## amorphous InGaAlZnOx (In:Ga:Al:Zn = 43:32:20:5)
ML-r2SCAN+rVV10 results
remark: a learned potential made the glass
density: 5.6 g/cm3

## amorphous Co–Si–B (56 at.% Co, 34 at.% Si and 10 at.% B)
ML-DFT-r2SCAN results
remark: a learned potential made the glass
density: 6.9 g/cm3

## amorphous BSiYOx (B:Si:Y = 45:32:23)
ML-r2SCAN+rVV10 results
remark: a learned potential made the glass
density: 3.0 g/cm3

## amorphous Fe–Ni–P (64 at.% Fe, 29 at.% Ni and 7 at.% P)
ML-DFT-r2SCAN results
remark: a learned potential made the glass
density: 7.8 g/cm3

## amorphous Si-Mg-B-O-N (cation ratio Si:Mg:B = 72:22:6, N/(N+O) = 0.64)
ML-r2SCAN+rVV10 results
remark: a learned potential made the glass
density: 2.8 g/cm3

## amorphous ZrHfPOx (Zr:Hf:P = 65:24:11)
ML-r2SCAN+rVV10 results
remark: a learned potential made the glass
density: 6.1 g/cm3

## amorphous Ge31Ag14Te55
ML-r2SCAN+rVV10 results
remark: a learned potential made the glass
density: 6.0 g/cm3

## amorphous LaHfTiOx (La:Hf:Ti = 74:18:8)
ML-r2SCAN+rVV10 results
remark: a learned potential made the glass
density: 6.6 g/cm3